Estimated by a model fitted to DFT

estimated r²SCAN+rVV10 predicts that C11b TaNi2(112) grown on hexagonal TaB2(10-11) has an interface separation energy of 4.24 J m-2. estimated r²SCAN+rVV10 gives W5Si3-type V5Si3(110) grown on cubic TbNiSb(110) (remark: this method failed a lab check: work of separation) an interface separation energy of 2.94 J m-2. estimated r²SCAN+rVV10 predicts that anti-ThCr2Si2-type Gd2BiO2(101) grown on hexagonal BaAg5(10-10) has an interface separation energy of 1.31 J m-2. estimated r²SCAN+rVV10 predicts that Pmn21 Ag3PS4(100) on I4/mmm Ca4Bi2O(001) has an interface separation energy of 0.85 J m-2. estimated r²SCAN+rVV10 predicts that rhombohedral Ga2O3(10-11) grown on tetragonal TlInSe2(211) has an interface separation energy of 0.87 J m-2. estimated r²SCAN+rVV10 gives P63/mmc Nb2GaC(10-10) on F-43m ZnSe(110) (remark: this method failed a lab check: work of separation) an interface separation energy of 0.92 J m-2. estimated r²SCAN+rVV10 gives cubic MgPd(100) grown on orthorhombic Zr3AlN(010) an interface separation energy of 4.18 J m-2. estimated r²SCAN+rVV10 predicts that I4/mcm CuAl2(101) on P63/mmc Re(0001) has an interface separation energy of 4.03 J m-2. estimated r²SCAN+rVV10 gives yellow TlI(010) grown on orthorhombic Ca2SiO4(010) an interface separation energy of 0.65 J m-2. estimated r²SCAN+rVV10 predicts that cubic CaS(100) grown on cubic BaZrO3(100) has an interface separation energy of 1.54 J m-2. estimated r²SCAN+rVV10 predicts that P63/mmc Ti2InN(10-10) on P4/mmm TiAl(001) has an interface separation energy of 2.65 J m-2. estimated r²SCAN+rVV10 gives C2/c V2Se9(110) on Cmc21 HfGeTe4(010) an interface separation energy of 0.17 J m-2.